Task: estimate the ML-r²SCAN result for rhombohedral SrGe(BO3)2 [R-3].
Answer: effective mass (holes) 4.0 m₀

Task: estimate the ML-HSE06 with spin-orbit coupling where it matters, averaged at 300 K, over all directions result for tetragonal LiSiBS4 [I-4].
Answer: average effective mass of holes with the HSE06 hybrid functional 1.21 m₀

Task: estimate the ML-r²SCAN, without spin-orbit coupling, averaged at 300 K, over all directions result for triclinic Mg11FeP4N4 [P1].
Answer: avg. mh* 3.4 m₀

Q: What does ML-HSE06 + SOC give for trigonal Mg7Be16N15 [P-31m]?
A: The effective mass (holes) is 1.93 m₀.